These calculated values have been blurred a little, so none is exact

monoclinic HfO₂ in P2₁/c, Ti-Sc pair (Ti_Hf–Sc_Hf) by approximate HSE (remark: the host may rearrange around Sc_Hf–Ti_Hf(+1)) -> trap level E_t − E_v (1+/0) 0 eV